Estimates, from a fitted model

ML-estimated forbidden gap [electron volts]
Fe0.33VSe1.2O0.8 is 0.61
Y2ZnS4 is 2.78
Sn0.13Ge0.87Se is 1.05
Fm-3m Rb2SnI5Br is 1.40
InSnS3 is 1.44
Ca2YbIrO6 is 0.86
Te1.2C7Se0.8N2F5 is 2.85
Cmcm Ba0.6Sr0.4MnN3 is 1.04